Provenance: each value below was estimated by a machine-learned model emulating the named method, and none was calculated or measured. Some random noise has been added.

System: the Pd_i defect at the interface that Ge(001) forms with Hf5Si3 (Mn5Si3 type) (remark: an idealized interface); functional: surrogate r2SCAN; segregation energy per atom (most stable interface position minus a position inside the semiconductor): -2.11 eV.
Our surrogate r2SCAN estimate of the segregation energy (dopant energy at the best interface site minus that inside the semiconductor) for the Nb_i defect sitting between the La2Ni3 film and the Si(001) surface (remark: an idealized interface) is -1.8 eV.
If you need the segregation energy (final minus initial energy as the dopant leaves the semiconductor interior for the best interface site) for Ga at a site normally held by Si located at the Si(001)/Cu2As boundary (remark: an idealized interface), surrogate r2SCAN gives about -1.2 eV.
Surrogate r2SCAN best-site segregation energy (interface minus semiconductor interior) for the Pt2Ge/Si(001) interface with a single Au interstitial (remark: an idealized interface): -2.6 eV.
If surrogate r2SCAN is used for one S atom in place of a host Ge atom at the Ge(110) face beneath a layer of Mo3Si (remark: an idealized interface), the resulting interface segregation energy is -3.48 eV.
The entry for a single C atom replacing Si at the interface of Zr2Ag on Si(001) (remark: an idealized interface) records the surrogate r2SCAN energy of segregation (dopant at the optimal interface site minus dopant in the semiconductor) as -0.9 eV.
For a system consisting of a single Sn atom replacing Si at the boundary between SiGe(001) and a film of Hf5Sn3 (remark: an idealized interface), the surrogate r2SCAN segregation energy (final minus initial energy as the dopant leaves the semiconductor interior for the best interface site) is -0.8 eV.
Using surrogate r2SCAN, we find that the segregation energy per atom (most stable interface position minus a position inside the semiconductor) for an extra Mo atom between lattice sites at the interface between EuSi2 (ThSi2 type) and SiGe(001) (remark: an idealized interface) is -2.2 eV.
Turning to the Y2Au (relaxed from COD 2018284)/SiGe(001) interface with Sb substituting for Si (remark: an idealized interface), the surrogate r2SCAN interface segregation energy amounts to -1.2 eV.
Surrogate r2SCAN | a substitutional Be atom at an interface site in the NbN (rock salt)/Ge(001) stack (remark: an idealized interface) | interface segregation energy (referenced to the dopant inside the semiconductor, negative if the best interface site attracts it) | about -0.17 eV
